Neural-network predictions for real and hypothetical materials (not first-principles results).

MnZnFeB2O6 (space group P-1, #2) (at 300 K) was studied in ML-r2SCAN+U+rVV10, where its four-phonon scattering as a percentage of all scattering of heat-carrying phonons equals 9.
ZrRuHf5 (space group P4/mmm, #123) was studied in ML-DFT-r2SCAN, where its lightness in the CIE L*a*b* color space equals 78.
GaAlSiO4 (space group Pna21) was studied in ML-DFT-HSE06, where its electronic zero-frequency reflectivity R(0) equals 0.07.
Within ML-DFT-r2SCAN, strontium metaphosphate (SrP2O6) (space group P-1, #2) is found to have an integrated intensity of the strongest infrared absorption band of 926 km/mol.
Within ML-DFT-r2SCAN, Y2NbP2 (space group P4/mbm, #127) is found to have a Debye temp. of 445 K.
The (11-20) face of SrAl9ZrO15(BO3) (space group P63/m, #176) was studied in ML-DFT-r2SCAN, where its predicted Eg,surf equals 3.5 eV.
Within ML-DFT-r2SCAN, W4CoC2P (space group P-6m2, #187) is found to have a spin-orbit-corrected formation energy per atom of -0.1 eV atom⁻¹.
RhPS (space group P213, #198) was studied in ML-DFT-HSE06, where its electronic zero-frequency reflectivity R(0) equals 0.33.
Y4CuZn12 (space group Im-3m, #229) was studied in ML-DFT-r2SCAN, where its reflectance at a wavelength of 650 nm equals 66 %.
Within ML-DFT-r2SCAN, Ca3LaYGa3Rh10 (space group P1, #1) is found to have a cohesive energy of 4.9 eV atom⁻¹.
Within ML-DFT-HSE06, SrMgO2 (space group I-42d, #122) is found to have an electronic zero-frequency reflectivity R(0) of 0.07.
Sr2CoP (space group P4/mmm, #123) was studied in ML-r2SCAN+rVV10, where its bulk modulus (K) equals 37 GPa.
orthorhombic W2C(010) deposited on wolframite InNbO4(010) was studied in ML-r2SCAN+rVV10, where its d_min (film–substrate) equals 2.0 Å.
Within ML-r2SCAN+rVV10 shifted to the HSE06 gap, C14H18Cl2I2N2 (space group P-1, #2) is found to have a long-wavelength birefringence of 0.4.
Within ML-DFT-r2SCAN, HfMo5Zn4 (space group P4/mmm) (remark: probably metallic, and in good metals electrons carry most of the heat) is found to have a glass limit of κ_lat of 1.0 W/m·K.
BeScAlTiO6 (space group P21/c, #14) was studied in ML-DFT-r2SCAN, where its E equals 280 GPa.
Hf2FeCoAl4 (space group Amm2, #38) was studied in ML-DFT-r2SCAN, where its elastic stiffness constant C11 equals 209 GPa.
Within ML-DFT-r2SCAN, Ag2NiO4 (space group I41/a, #88) is found to have a band gap pressure coefficient of 3 meV/GPa.
Within ML-DFT-r2SCAN, Mn2Fe3Ni3 (space group R-3m, #166) is found to have an elastic stiffness constant C44 of 70 GPa.
Within ML-DFT-r2SCAN, PaAu(SeO3)2 (space group C2/c, #15) (at 300 K) is found to have a four-phonon scattering as a percentage of all scattering of heat-carrying phonons of 17.
Within ML-r2SCANh, Yb2LuTaO6 (space group P21/c, #14) is found to have a predicted band gap including spin-orbit coupling of 1.2 eV.
Within ML-r2SCAN+rVV10 with HSE06 band edges, tetragonal ZnSnP2(110)/tetragonal CuInS2(101) is found to have a CBO (film relative to the substrate) of 0.6 eV.
SbAgSe (space group P4/nmm, #129) was studied in ML-r2SCAN+rVV10, where its electronic DOS at the Fermi energy equals 0.19 per eV per atom.
Within ML-DFT-HSE06, interstitial Ba in BaH2 (space group Pnma) (remark: further charges may be stable) is found to have a (0/+) donor level below the conduction band of 0.7 eV.